# Properties predicted by machine learning for known or invented materials (not first-principles results)

We ran ML-r²SCAN on orthorhombic Tc2ThB2 (space group Fddd, No. 70) (remark: without LO-TO splitting) and found that its highest Γ-point phonon frequency is 720 cm-1.
When orthorhombic NiMg2S3O12 (space group Cmcm, No. 63) is calculated with ML-r²SCAN (remark: without LO-TO splitting), the highest Γ-point phonon frequency is 1280 cm-1.